Surrogate-model predictions

| Formula | Functional | Remark | Work of separation W_sep [J m⁻²] |
|---|---|---|---|
| Co(0001) on Mo5Si3(101) (W5Si3 structure) | ML-estimated r²SCAN+rVV10 | this method has passed no lab check, and failed one on pairs that react | 4.1 |
| ScS(100) (Fm-3m) on top of Mo5Si3(110) (I4/mcm) | ML-estimated r²SCAN+rVV10 | - | 1.82 |
| Pt2Si(101) (I4/mmm) on top of Na2Te(110) (Fm-3m) | ML-estimated r²SCAN+rVV10 | this method failed a lab check: work of separation | 1.06 |
| VH2(110) (Fm-3m) on top of Hf5Te4(100) (I4/m) | ML-estimated r²SCAN+rVV10 | - | 1.02 |
| Zr2Si(101) (I4/mcm) on top of Mo(100) (Im-3m) | ML-estimated r²SCAN+rVV10 | - | 4.7 |
| CdZnTe2(112) (P-4m2) [zincblende (110)] on top of BaBiO3(010) (C2/m) | ML-estimated r²SCAN+rVV10 | - | 0.95 |
| ScTaO4(110) (P2/c) on top of CaMoO4(001) (I4_1/a) | ML-estimated r²SCAN+rVV10 | - | 1.27 |
| YCo5(11-21) (P6/mmm) on top of SiB3(100) (Imma) | ML-estimated r²SCAN+rVV10 | this method failed a lab check: work of separation | 4.25 |
| Ti2C(111) (Fd-3m) on top of Ba2BiSbO6(10-11) (R-3) | ML-estimated r²SCAN+rVV10 | this method failed a lab check: work of separation | 4.19 |
| Pnma Sb2S3(100) on Fm-3m CeO2(110) | ML-estimated r²SCAN+rVV10 | - | 0.45 |
| V2AlC(0001) (P6_3/mmc) on top of Be(0001) (P6_3/mmc) | ML-estimated r²SCAN+rVV10 | - | 4.47 |
| PtCoO2(01-12) (R-3m) on top of ZnGa2O4(100) (Fd-3m) | ML-estimated r²SCAN+rVV10 | this method failed a lab check: work of separation | 2.12 |